Estimates, from a fitted model

# ML-estimated characteristic Debye temperature [kelvins]; ML-estimated bulk modulus K [GPa]
Ba₀.₉₂Ni₄Sb₂.₂₃Sn₉.₇₇ is 252, 80
Bi0.39Te0.61Pd is 170, 90
CeAsGe2 is 282, 80
Lu₀.₉Co₅.₉Cu₀.₁Sn₆ is 368, 130
SrAs₄Sb₁₂ is 209, 44
VCs₃P₃NO₉ is 287, 36
OsMo₃Co₃In₆La is 272, 130
DyNi₀.₇₁₇₈Pt₀.₀₂₂₂Bi₁.₇₆ is 184, 78